1. amorphous HfSiO4–crystalline Ag3Ti interface: ML-r2SCAN meta-GGA (remark: a learned potential made the glass) unrelaxed work of separation 1.44 J/m²
2. amorphous Al2O3–Ru3Lu interface: ML-r2SCAN meta-GGA (remark: a learned potential made the glass) unrelaxed work of separation 2.67 J/m²
3. amorphous ZrO2–RhCa interface: ML-r2SCAN meta-GGA (remark: a learned potential made the glass) unrelaxed work of separation 2.89 J/m²
4. amorphous SiO2–crystalline TaWN2 interface: ML-r2SCAN meta-GGA (remark: a learned potential made the glass) unrelaxed work of separation 0.63 J/m²